| Crystal | Symmetry | Method | Remark | Net magnetic moment [μB/atom] |
|---|---|---|---|---|
| Sc-Ga compound Sc3Ga | P63/mmc | ML-GGA-PBEsol | - | 0.260 |
| B2 Nd2 O6 Re1 Sc1 | P4mm | ML-r²SCAN | 4f moments left out | 0.000 |
| Au1 Cu1 Mg3 Pt1 Y3 | P-6 | ML-r²SCAN | - | 0.001 |
| K7V2Te3S9 | P-1 | ML-r2SCAN+rVV10 | - | 0.001 |